{"formula": "triclinic Ag₂Fe₃O₁₄P₄", "sg": "P1̄", "xc": "ML-DFT-HSE06", "birefringence δ": 0.030}
{"formula": "triclinic Ac₆Ba₂NiO₁₂", "sg": "P1̄", "xc": "ML-DFT-r2SCAN", "birefringence δ": 0.049}
{"formula": "monoclinic Cu₉O₄Pd₃S₃₀V₇Zn₂", "sg": "P2₁/m", "xc": "ML-r2SCAN and HSE06", "birefringence δ": 0.477}
{"formula": "SrCS3", "sg": "Pnma", "xc": "ML-DFT-r2SCAN", "birefringence δ": 0.296}